Approximate values from a learned model for materials that may not exist (not first-principles results):

PtO₂N₂ in R3̄m, #166, Ni(O) by ML-r2SCAN+rVV10 with HSE06 band edges (remark: further charges may be stable) → transition level ε(+/0) measured from the VBM 1.1 eV
SrZn₂(AsO₄)₂ in P2₁/c, #14, Dy(Sr) by ML-DD-RSH-CAM (remark: further charges may be stable; 4f levels left out) → transition level ε(+/0) measured from the VBM 6.2 eV
YCuTeS in P2₁/c, #14, Ti(Y) by ML-HSE06 (remark: further charges may be stable) → transition level ε(+/0) measured from the VBM 0.1 eV
BS₂ (boron disulfide) in P2₁/c, #14, F(S) by ML-r2SCAN+rVV10 with HSE06 band edges (remark: further charges may be stable) → transition level ε(+/0) measured from the VBM 0.7 eV
MgGeO₃ (magnesium metagermanate) in R3̄, #148, Al(Mg) by ML-r2SCAN with HSE06 band edges (remark: further charges may be stable) → transition level ε(+/0) measured from the VBM 5.7 eV
LiGaGe in F4̄3m, #216, Geᵢ by ML-r2SCAN with HSE06 band edges (remark: further charges may be stable) → transition level ε(+/0) measured from the VBM 0.3 eV
CaAl₂O₄ (monocalcium aluminate) in P2₁, #4, V(O) by ML-r2SCAN with HSE06 band edges (remark: further charges may be stable) → transition level ε(+/0) measured from the VBM 3.5 eV
Be2Sn2SbP3 in C2, Sb on P's site by ML-r2SCAN with HSE06 band edges (remark: further charges may be stable) → transition level ε(+/0) measured from the VBM 0.0 eV
TbVO4 in I41/amd, V on Tb's site by ML-r2SCAN with HSE06 band edges (remark: further charges may be stable; 4f levels left out) → transition level ε(+/0) measured from the VBM 2.2 eV
SrSiTeO₆ in P312, #149, Oᵢ by ML-HSE06 (remark: further charges may be stable) → transition level ε(+/0) measured from the VBM 1.7 eV
ZnGa₂O₄ (zinc gallate) in Fd3̄m, #227, Oᵢ by ML-HSE06 (remark: further charges may be stable) → transition level ε(+/0) measured from the VBM 1.2 eV
Sr₃Zr₂O₇ in I4/mmm, #139, Zrᵢ by ML-DD-RSH-CAM (remark: further charges may be stable) → transition level ε(+/0) measured from the VBM 5.8 eV
Mg2Cd3Se5 in I-4m2, Hf on Mg's site by ML-r2SCAN+rVV10 with HSE06 band edges (remark: further charges may be stable) → transition level ε(+/0) measured from the VBM 2.1 eV
Ba7ScW8O32 in P1, Zr on Sc's site by ML-DD-RSH-CAM (remark: further charges may be stable) → transition level ε(+/0) measured from the VBM 2.6 eV
ScN (scandium nitride) in Fm3̄m, #225, S(N) by ML-r2SCAN with HSE06 band edges (remark: further charges may be stable) → transition level ε(+/0) measured from the VBM 0.9 eV
Ca₃ZnO₄ in Pm3̄m, #221, V(O) by ML-HSE06 (remark: further charges may be stable) → transition level ε(+/0) measured from the VBM 2.7 eV
TeSe5 in C2, Cl on Se's site by ML-r2SCAN+rVV10 with HSE06 band edges (remark: further charges may be stable) → transition level ε(+/0) measured from the VBM 0.6 eV
CaGeO₃ (calcium metagermanate) in Pnma, #62, La(Ca) by ML-r2SCAN with HSE06 band edges (remark: further charges may be stable) → transition level ε(+/0) measured from the VBM 3.9 eV
B₂SiO₅ in P1̄, #2, Bᵢ by ML-r2SCAN with HSE06 band edges (remark: further charges may be stable) → transition level ε(+/0) measured from the VBM 4.5 eV
AgHg₂GaS₄ in I4̄2m, #121, Ga(Hg) by ML-r2SCAN with HSE06 band edges (remark: further charges may be stable) → transition level ε(+/0) measured from the VBM 1.2 eV
Ba₃O₂S in P3̄m1, #164, Hᵢ by ML-DD-RSH-CAM (remark: further charges may be stable) → transition level ε(+/0) measured from the VBM 3.6 eV
ordered Sr₀.₅Ca₀.₅O in I4₁/amd, #141, Br(O) by ML-r2SCAN with HSE06 band edges (remark: further charges may be stable) → transition level ε(+/0) measured from the VBM 5.0 eV
CuBe2InTe4 in I-42m, In on Be's site by ML-r2SCAN with HSE06 band edges (remark: further charges may be stable) → transition level ε(+/0) measured from the VBM 1.5 eV
MgSiAsP in Cc, As vacancy by ML-r2SCAN with HSE06 band edges (remark: further charges may be stable) → transition level ε(+/0) measured from the VBM 0.8 eV
LaSb₃O₉ in Cmcm, #63, W(Sb) by ML-r2SCAN with HSE06 band edges (remark: further charges may be stable) → transition level ε(+/0) measured from the VBM 3.2 eV
WO₃ (tungsten(VI) oxide) in P1̄, #2, C(O) by ML-r2SCAN with HSE06 band edges (remark: further charges may be stable) → transition level ε(+/0) measured from the VBM 2.9 eV
WO(Nb₂O₇) in C2/m, #12, Oᵢ by ML-r2SCAN+rVV10 with HSE06 band edges (remark: further charges may be stable) → transition level ε(+/0) measured from the VBM 1.7 eV
Ca₃P₃N₇ in P2/c, #13, Nᵢ by ML-r2SCAN with HSE06 band edges (remark: further charges may be stable) → transition level ε(+/0) measured from the VBM 1.0 eV
AgCuZnSiTe₄ in I4̄, #82, Mg(Cu) by ML-r2SCAN+rVV10 with HSE06 band edges (remark: further charges may be stable) → transition level ε(+/0) measured from the VBM 1.0 eV
HgMgTe2 in P-4m2, Te on Mg's site by ML-r2SCAN+rVV10 with HSE06 band edges (remark: further charges may be stable) → transition level ε(+/0) measured from the VBM 0.5 eV
CaZnSi₂O₆ in C2/c, #15, F(O) by ML-r2SCAN with HSE06 band edges (remark: further charges may be stable) → transition level ε(+/0) measured from the VBM 5.3 eV
TiGeO4 in Cmmm, interstitial H by ML-DD-RSH-CAM (remark: further charges may be stable) → transition level ε(+/0) measured from the VBM 3.5 eV